These calculated values have been blurred a little, so none is exact

A defect pair of a Be-on-Ga substitution and a B-on-Ga substitution in zinc-blende GaAs was studied in approximate HSE06, where its binding energy (positive if they attract) (between neutral defects) equals -0.16 eV.

Fe on Ga's site next to a vacancy of N in wurtzite GaN (P63mc) was studied in approximate HSE06, where its binding energy (positive if they attract) (Fe_Ga(-1) + v_N(0) → Fe_Ga–v_N(-1)) equals 1.65 eV.

Mg on In's site next to N on O's site in bixbyite In2O3 (Ia-3) was studied in approximate HSE06, where its binding energy (positive if they attract) (Mg_In(-1) + N_O(0) → Mg_In–N_O(-1)) equals 0.12 eV.

Within approximate HSE06, a defect pair of a Ti-on-Al substitution and an O-on-N substitution in wurtzite AlN is found to have a binding energy (positive if they attract) (O_N(+1) + Ti_Al(-1) → O_N–Ti_Al(0)) of 1.18 eV.

A defect pair of a S-on-O substitution and a F-on-O substitution in quartz (SiO2) (P3221) was studied in approximate HSE06, where its binding energy (positive if they attract) (Fermi level at the conduction band's bottom) equals 0.65 eV.

A defect pair of an As monovacancy and a Si-on-As substitution in cubic BAs (F-43m) was studied in approximate HSE06 (remark: Si_As–v_As(0) can rearrange into a lower defect; v_As(+1) can rearrange into a lower defect), where its binding energy (positive if they attract) (Si_As(-1) + v_As(+1) → Si_As–v_As(0)) equals 0.72 eV.

A defect pair of a Sr-on-Hf substitution and a Mg-on-Hf substitution in m-HfO2 was studied in approximate HSE06 (remark: the host may rearrange around Mg_Hf–Sr_Hf(0); the host may rearrange around Sr_Hf(0)), where its binding energy (positive if they attract) (Mg_Hf(0) + Sr_Hf(0) → Mg_Hf–Sr_Hf(0)) equals 1.14 eV.

Within approximate HSE06, Si on La's site next to Sr on La's site in hexagonal La2O3 (P-3m1) (remark: the host may rearrange around Si_La–Sr_La(+2); the host may rearrange around Sr_La(+1)) is found to have a binding energy (positive if they attract) (Si_La(+1) + Sr_La(+1) → Si_La–Sr_La(+2)) of 0.87 eV.

Within approximate HSE06, a defect pair of a Hf-on-Ga substitution and a C-on-O substitution in beta-Ga2O3 (C2/m) is found to have a binding energy (positive if they attract) (Fermi level at the conduction band's bottom) of 0.54 eV.

Within approximate HSE06, a defect pair of a Ti-on-Hf substitution and a La-on-Hf substitution in hafnon (HfSiO4) is found to have a binding energy (positive if they attract) (La_Hf(-1) + Ti_Hf(0) → La_Hf–Ti_Hf(-1)) of 0.02 eV.

A defect pair of an O monovacancy and a C-on-O substitution in monoclinic ZrO2 (P21/c) was studied in approximate HSE06, where its binding energy (positive if they attract) (C_O(-2) + v_O(0) → C_O–v_O(-2)) equals 0.03 eV.

A defect pair of a C-on-O substitution and an Al-on-Zr substitution in monoclinic ordered Hf0.5Zr0.5O2 (Pc) (long-range-ordered alloy) was studied in approximate HSE06, where its binding energy (positive if they attract) (Al_Zr(-1) + C_O(+1) → Al_Zr–C_O(0)) equals 1.03 eV.

Within approximate HSE06, a defect pair of a F-on-O substitution and a Ca-on-Al substitution in alpha-Al2O3 (R-3c) is found to have a binding energy (positive if they attract) (Ca_Al(0) + F_O(+1) → Ca_Al–F_O(+1)) of 0.64 eV.

A defect pair of N at a substitutional site and Ge at a substitutional site in diamond cubic Si (Fd-3m) was studied in approximate HSE06, where its binding energy (positive if they attract) (Ge_Si(0) + N_Si(+1) → Ge_Si–N_Si(+1)) equals -0.28 eV.

N on O's site next to Zr on Sc's site in cubic Sc2O3 (Ia-3) was studied in approximate HSE06, where its binding energy (positive if they attract) (N_O(+2) + Zr_Sc(+1) → N_O–Zr_Sc(+3)) equals -0.55 eV.

Within approximate HSE06, a defect pair of a P-on-Te substitution and an Ag-on-Cd substitution in zinc-blende CdTe (F-43m) (remark: the host may rearrange around Ag_Cd–P_Te(0); the host may rearrange around P_Te(+1)) is found to have a binding energy (positive if they attract) (Ag_Cd(-1) + P_Te(+1) → Ag_Cd–P_Te(0)) of 0.64 eV.

A defect pair of a P-on-Se substitution and a N-on-Se substitution in 2H-WSe2 was studied in approximate HSE06, where its binding energy (positive if they attract) (N_Se(0) + P_Se(0) → N_Se–P_Se(0)) equals -0.09 eV.

Within approximate HSE06, La on Sr's site next to a vacancy of Sr in tetragonal SrTiO3 (I4/mcm) (remark: sensitive to the host's soft mode; the perfect host can distort, which the reference lacks) is found to have a binding energy (positive if they attract) (La_Sr(+1) + v_Sr(-2) → La_Sr–v_Sr(-1)) of -0.35 eV.

The Sb–vacancy pair in diamond-cubic Ge was studied in approximate HSE06, where its binding energy (positive if they attract) (Sb_Ge(+1) + v_Ge(-1) → Sb_Ge–v_Ge(0)) equals 1.22 eV.

Al on Ga's site next to Sn on In's site in InGaZnO4 (P2/m) (an ordered alloy) was studied in approximate HSE06, where its binding energy (positive if they attract) (Fermi level at the valence band's top) equals 0.32 eV.

A defect pair of the H interstitial and an O-on-P substitution in zinc-blende GaP (F-43m) was studied in approximate HSE06, where its binding energy (positive if they attract) (Fermi level at the conduction band's bottom) equals 0.64 eV.

A defect pair of an In monovacancy and a Si-on-In substitution in CuAu-type In0.5Ga0.5As (long-range-ordered alloy) was studied in approximate HSE06 (remark: v_In can rearrange into a lower defect), where its binding energy (positive if they attract) (Fermi level at the valence band's top) equals 0.14 eV.

A defect pair of a Si monovacancy and a Ga-on-Si substitution in 4H-SiC was studied in approximate HSE06 (remark: Ga_Si–v_Si(0) can rearrange into a lower defect; Ga_Si–v_Si can rearrange into a lower defect; v_Si can rearrange into a lower defect), where its binding energy (positive if they attract) (Ga_Si(0) + v_Si(0) → Ga_Si–v_Si(0)) equals 0.19 eV.

A defect pair of a Se monovacancy and an In-on-Zn substitution in sphalerite ZnSe was studied in approximate HSE06, where its binding energy (positive if they attract) (In_Zn(+1) + v_Se(0) → In_Zn–v_Se(+1)) equals 1.08 eV.

Within approximate HSE06, a defect pair of an Al-on-Zn substitution and an Ag-on-Zn substitution in zincite (ZnO) is found to have a binding energy (positive if they attract) (Fermi level at the conduction band's bottom) of 0.65 eV.

Within approximate HSE06, Al on Sn's site next to Sb on Sn's site in rutile SnO2 (P42/mnm) is found to have a binding energy (positive if they attract) (between neutral defects) of 2.62 eV.

A defect pair of a Si monovacancy and a C-on-Si substitution in beta-Si3N4 was studied in approximate HSE06 (remark: the host may rearrange around C_Si–v_Si(-2); C_Si–v_Si can rearrange into a lower defect; v_Si can rearrange into a lower defect), where its binding energy (positive if they attract) (C_Si(0) + v_Si(-2) → C_Si–v_Si(-2)) equals 1.23 eV.

A defect pair of a B-on-Si substitution and a B-on-Ge substitution in zinc-blende Si0.5Ge0.5 (long-range-ordered alloy) was studied in approximate HSE06 (remark: B_Si(-1) can rearrange into a lower defect), where its binding energy (positive if they attract) (between neutral defects) equals -0.68 eV.

Within approximate HSE06, a defect pair of an Al-on-Si substitution and an Al-on-Si substitution in sinoite (Si2N2O) is found to have a binding energy (positive if they attract) (Al_Si(-1) + Al_Si(0) → Al_Si–Al_Si(-1)) of 0.76 eV.

A defect pair of Mg at a substitutional site and Mg at a substitutional site in cubic diamond (C) was studied in approximate HSE06, where its binding energy (positive if they attract) (Fermi level at the conduction band's bottom) equals -0.53 eV.

A defect pair of a La-on-Zr substitution and a La-on-Zr substitution in zircon-type ZrSiO4 was studied in approximate HSE06, where its binding energy (positive if they attract) (La_Zr(+1) + La_Zr(+1) → La_Zr–La_Zr(+2)) equals 0.01 eV.

Within approximate HSE06, a defect pair of a Si-on-Al substitution and a Ca-on-La substitution in rhombohedral perovskite LaAlO3 is found to have a binding energy (positive if they attract) (Ca_La(0) + Si_Al(+1) → Ca_La–Si_Al(+1)) of -0.05 eV.